Within ML-DFT (r2SCAN), a C15H18O2(112) slab (P-1, #2) is found to have a surface energy σ of 0.1 J/m².
a rhombohedral RbLaO2 (10-14)/tetragonal SnO2 (110) heterostructure was studied in ML-r2SCAN+rVV10 with HSE06 band edges, where its valence band offset Ev(RbLaO2) − Ev(SnO2) equals 2.0 eV.